Approximate values from a learned model for possibly hypothetical materials:

Q: What does ML-r2SCAN meta-GGA give for a neutral Ir vacancy in VPr2Ir2 [Immm] (Ir-rich)?
A: The defect formation enthalpy ΔHf is 2.62 eV.

Q: What does ML-r2SCAN meta-GGA give for Be₂GeO₄ [Fd3̄m, cubic]?
A: The static relative permittivity is 8.1.

Q: What does ML-HSE06 hybrid DFT give for the neutral point defect V_O in LiAlB₂O₅ [P1̄, triclinic] (O-rich regime)?
A: The defect formation enthalpy ΔHf is 5.95 eV.

Task: estimate the ML-r2SCAN meta-GGA result for the (201) ordered MgSiSb₀.₅P₁.₅ surface [C2, monoclinic].
Answer: surface energy γ 0.81 J m⁻²

Task: estimate the ML-r2SCAN with HSE06's shift result for a-Si₀.₆₆Al₀.₃₄O₁.₃₀₈N₀.₃₄₈ (remark: a learned potential made the glass; this method failed a lab check).
Answer: predicted optical band gap Eg from the Tauc plot 5.77 eV

Q: What does ML-r2SCAN meta-GGA give for TiCu2Cd2 [I4/mmm]?
A: The plasma energy ħω_p is 4.75 eV.

Task: estimate the ML-DD-RSH-CAM result for the point defect V_Cu in CaCuSF [P4/nmm, tetragonal] (remark: further charges may be stable).
Answer: acceptor level (1-/0) above Ev 0.18 eV

Task: estimate the ML-r2SCAN+rVV10 with HSE06 band edges result for rhombohedral KLaO₂(101̄4)/orthorhombic Ta₃N₅(110).
Answer: VBO (KLaO₂ − Ta₃N₅) -1.51 eV

Task: estimate the ML-r2SCAN on a learned potential's paths result for migration of the Mo interstitial in Nb₈MoC₉ [P3̄1m, trigonal] (path: the easiest).
Answer: migration barrier 1.35 eV

Task: estimate the ML-r2SCAN+rVV10 result for amorphous Hf88Sn12 oxide (remark: a learned potential made the glass).
Answer: density 9.15 g/cm^3

Q: What does an ML model of a dielectric-dependent hybrid + spin-orbit coupling give for the β-Al₀.₂₅Ga₁.₇₅O₃/β-Al₁.₂₅In₀.₂₅Ga₀.₅O₃ heterojunction, (2̄01) orientation, at the in-plane lattice constant of β-Al₀.₅Ga₁.₅O₃ (remark: this method failed a lab check)?
A: The CBO (β-Al₁.₂₅In₀.₂₅Ga₀.₅O₃ − β-Al₀.₂₅Ga₁.₇₅O₃) is 0.58 eV.

Task: estimate the ML-r2SCAN+rVV10 result for a-Hf₀.₆₄Zr₀.₁₆Al₀.₁₄Si₀.₀₆O₀.₈₂₈N₀.₇₃₄ (remark: a learned potential made the glass).
Answer: Young modulus 162 GPa

Q: What does ML-HSE06+D3 give for TaMo₁₂ReS₂₈ [Pm, monoclinic]?
A: The formation energy per atom is -0.92 eV per atom.

Q: What does ML-DFT (PBEsol) give for the (100) surface of TiLa2Ga [Cmcm]?
A: The work function is 2.82 eV.

Q: What does ML-r2SCAN meta-GGA give for Hf₃Be/a-HfO₂ (remark: a learned potential made the glass; this method failed a lab check)?
A: The Φm,eff is 3.50 eV.

Task: estimate the ML-r2SCAN+rVV10 result for a cubic Co₂MnSi(211)/orthorhombic Si₂N₂O(010) junction (remark: this method failed a lab check).
Answer: work of separation 2.57 J m⁻²